Estimates, from a fitted model

Columns: ML-estimated band-gap energy [eV]; ML-estimated static dielectric constant ε_s; ML-estimated highest phonon frequency [cm⁻¹]
Ge0.06Si0.94Sn is 0.81 15.4 393
Te0.0975RuS1.8525 is 1.30 17.2 450
Bi3 Cu1 K2 Se6 (C2/c, No. 15) is 0.72 31.4 190
ordered In0.4Al0.6N (P63mc, No. 186) is 3.17 10.3 768
Ag3 Fe1 S25 Sn9 Tl9 is 1.53 23.9 349
Fe1.89Co0.11O3 is 2.10 22.1 659
As1 Cs2 is 0.51 12.1 184
Te0.9Se0.1O2 is 3.47 21.7 809
Mg0.3Mn0.7GeN2 is 2.70 11.3 818
Ge2 Li2 Te5 is 0.66 14.7 344
Na3 O13 Ta3 Te2 is 3.87 22.9 917
Ge1 Li2 Mg1 S4 (I-42m, No. 121) is 3.40 7.2 434
Bi0.33Dy0.67VO4 is 2.78 20.3 903
Cl3 N10 Na13 P4 (Fm-3m, No. 225) is 3.80 8.7 1161
Ho1 O8 P1 Se2 is 5.30 9.8 1071
Gd1 In3 O6 is 3.29 12.2 637
Br6 Li2 Os1 is 1.61 7.9 309
TeMo1.94Er0.06Se3 is 1.38 14.8 345
Bi0.1Sb0.9SeBr is 1.75 53 227
Ba2Ni0.1Mg0.9TeO6 is 3.44 12.9 741
ordered P2Se2.25S0.75 is 2.43 8.7 495
CuAs4O11 (P21/c) is 3.16 7.6 1021
LaTbMoO6 is 3.34 15.8 880
Al1 F2 H1 is 7.94 5.9 1444
Cs2 F6 Lu1 Rb1 is 9.50 7.2 433
Ge1 Sc2 Se5 Sn1 is 1.00 32.8 276
Ba4 Bi18 Sr21 is 0.50 18.1 135
Ag2 S6 Sb2 Si1 is 2.01 23.7 527
Cu2 Ge1 K2 S4 (Ibam, No. 72) is 2.48 9.2 402
Ag1 Cr1 Hg2 S4 is 1.38 15.9 394
Ce1 Er1 O3 is 2.95 20.7 541
Ba3Gd2(AsS4)4 is 2.57 11.6 450